Predictions of a model fitted to DFT for known or invented materials

compound  symmetry  system  functional  remark  result
ZnTiO3  R-3  N on O's site, in the growth that favours it most  ML-r²SCAN with HSE06 band edges  further charges may be stable  formation energy with Fermi level in mid gap 2.1 eV
bismuth gallium sulfide BiGa2S4  P4/nnc  bromine dopant on a sulfur site, under the most favorable growth conditions for the defect  ML-r²SCAN with HSE06 band edges  further charges may be stable  formation energy with Fermi level in mid gap 0.8 eV
MgV2O6  Pbcn  Ni on Mg's site, in the growth that favours it most  ML-r²SCAN with HSE06 band edges  further charges may be stable  formation energy with Fermi level in mid gap 0.1 eV
gold magnesium indium selenide AuMgInSe3  Cm  hydrogen in an interstitial position, under the most favorable growth conditions for the defect  ML-r²SCAN with HSE06 band edges  further charges may be stable  formation energy with Fermi level in mid gap 1.2 eV
Na3Ca2BeP3  P21/m  Mg on Na's site, in the growth that favours it most  ML-r²SCAN with HSE06 band edges  further charges may be stable  formation energy with Fermi level in mid gap 0.4 eV
zirconium titanium oxide Zr3TiO8  I-42m  aluminum dopant on a titanium site, under the most favorable growth conditions for the defect  ML-r²SCAN with HSE06 band edges  further charges may be stable  formation energy with Fermi level in mid gap 0.1 eV
bismuth selenide Bi2Se3  Pnma  carbon dopant on a selenium site  an ML model of the study of a defect (r²SCAN+rVV10, against HSE06's band edges)  further charges may be stable  defect's formation energy in mid-gap, under the growth that favours it 3.5 eV
Zr2WO4(PO4)2  Pbcn  chlorine dopant on an oxygen site, under the most favorable growth conditions for the defect  ML-r²SCAN with HSE06 band edges  further charges may be stable  formation energy with Fermi level in mid gap 0.8 eV
defect chalcopyrite ZnAl2Te4  -  antimony dopant on a tellurium site, under the most favorable growth conditions for the defect  ML-r²SCAN+rVV10 with HSE06 band edges  further charges may be stable  formation energy with Fermi level in mid gap 0.8 eV
Ag3PSe4  Pmn21  oxygen dopant on a selenium site, under the most favorable growth conditions for the defect  ML-r²SCAN with HSE06 band edges  further charges may be stable  formation energy with Fermi level in mid gap 0.6 eV
Al3O3N  R-3m  native nitrogen interstitial, under the most favorable growth conditions for the defect  ML-r²SCAN with HSE06 band edges  further charges may be stable  formation energy with Fermi level in mid gap 6.1 eV
BaGeSi3O9  P-6c2  potassium dopant on a barium site, under the most favorable growth conditions for the defect  ML-r²SCAN with HSE06 band edges  further charges may be stable  formation energy with Fermi level in mid gap -0.1 eV
Bi6ZnO7(PO4)2  C2  cerium dopant on a bismuth site, under the most favorable growth conditions for the defect  ML-r²SCAN with HSE06 band edges  further charges may be stable  formation energy with Fermi level in mid gap 0.5 eV
barium indium protactinium oxide Ba2InPaO6  R-3  calcium dopant on a barium site  an ML model of the study of a defect (r²SCAN, against HSE06's band edges)  further charges may be stable  defect's formation energy in mid-gap, under the growth that favours it 0.8 eV
lithium barium arsenide LiBaAs  P-6m2  nickel dopant on a lithium site, under the most favorable growth conditions for the defect  ML-r²SCAN+rVV10 with HSE06 band edges  further charges may be stable  formation energy with Fermi level in mid gap 1.0 eV
SrGe2P2  P42mc  silicon dopant on a phosphorus site, under the most favorable growth conditions for the defect  ML-r²SCAN with HSE06 band edges  further charges may be stable  formation energy with Fermi level in mid gap 1.9 eV